# Approximate values from a learned model for known or invented materials (not calculations)

According to ML-r²SCAN+U+rVV10, Mo9O23F8 [P63/m] has a min(E_non-FM) − EFM of -3 meV per magnetic atom.
According to ML-r2SCAN, AuCoP [Pnma] has a min(E_non-FM) − EFM of -1 meV per magnetic atom.